{"formula": "zinc in aluminum at 750 K", "xc": "ML-r2SCAN meta-GGA", "grain boundary segregation free energy [eV]": -0.16}
{"formula": "vanadium in nickel at 550 K", "xc": "ML-r2SCAN meta-GGA", "grain boundary segregation free energy [eV]": -0.19}
{"formula": "thallium in titanium at 550 K", "xc": "ML-r2SCAN meta-GGA", "grain boundary segregation free energy [eV]": -0.34}
{"formula": "thallium in copper at 500 K", "xc": "ML-r2SCAN meta-GGA", "grain boundary segregation free energy [eV]": -0.75}
{"formula": "Nb dissolved in Co (hcp) at 500 K", "xc": "ML-r2SCAN meta-GGA", "grain boundary segregation free energy [eV]": -0.49}
{"formula": "zirconium in tantalum at 400 K", "xc": "ML-r2SCAN meta-GGA", "grain boundary segregation free energy [eV]": -0.55}
{"formula": "germanium in tungsten at 750 K", "xc": "ML-r2SCAN meta-GGA", "grain boundary segregation free energy [eV]": -1.49}
{"formula": "zirconium in gold at 650 K", "xc": "ML-r2SCAN meta-GGA", "grain boundary segregation free energy [eV]": -0.19}
{"formula": "lanthanum in silver at 850 K", "xc": "ML-r2SCAN meta-GGA", "grain boundary segregation free energy [eV]": -0.88}
{"formula": "Sc in Cu at 500 K", "xc": "ML-r2SCAN meta-GGA", "grain boundary segregation free energy [eV]": -0.84}
{"formula": "antimony in silver at 550 K", "xc": "ML-r2SCAN meta-GGA", "grain boundary segregation free energy [eV]": -0.17}
{"formula": "Ge in Cu at 800 K", "xc": "ML-r2SCAN meta-GGA", "grain boundary segregation free energy [eV]": -0.38}
{"formula": "beryllium in copper at 650 K", "xc": "ML-r2SCAN meta-GGA", "grain boundary segregation free energy [eV]": -0.40}
{"formula": "barium in aluminum at 800 K", "xc": "ML-r2SCAN meta-GGA", "grain boundary segregation free energy [eV]": -2.21}
{"formula": "bismuth in rhodium at 700 K", "xc": "ML-r2SCAN meta-GGA", "grain boundary segregation free energy [eV]": -0.92}
{"formula": "indium in copper at 450 K", "xc": "ML-r2SCAN meta-GGA", "grain boundary segregation free energy [eV]": -0.57}
{"formula": "Tl dissolved in Co (hcp) at 600 K", "xc": "ML-r2SCAN meta-GGA", "grain boundary segregation free energy [eV]": -0.83}
{"formula": "La in hcp Co at 650 K", "xc": "ML-r2SCAN meta-GGA", "grain boundary segregation free energy [eV]": -1.81}
{"formula": "selenium in copper at 600 K", "xc": "ML-r2SCAN meta-GGA", "grain boundary segregation free energy [eV]": -0.81}
{"formula": "Te in Cu at 650 K", "xc": "ML-r2SCAN meta-GGA", "grain boundary segregation free energy [eV]": -0.94}
{"formula": "niobium in nickel at 500 K", "xc": "ML-r2SCAN meta-GGA", "grain boundary segregation free energy [eV]": -0.62}
{"formula": "lanthanum in silver at 600 K", "xc": "ML-r2SCAN meta-GGA", "grain boundary segregation free energy [eV]": -0.93}
{"formula": "boron in nickel at 550 K", "xc": "ML-r2SCAN meta-GGA", "grain boundary segregation free energy [eV]": -1.63}
{"formula": "Br in Co at 800 K", "xc": "ML-r2SCAN meta-GGA", "grain boundary segregation free energy [eV]": -1.19}